Neural-network predictions for known or invented materials.

[ML-HSE06 + spin-orbit coupling] In0.3125Ga0.6875As0.75Sb0.25/In0.25Al0.75As on GaAs(001) (remark: this method failed a lab check): ΔEc (In0.25Al0.75As relative to In0.3125Ga0.6875As0.75Sb0.25) = 0.38 eV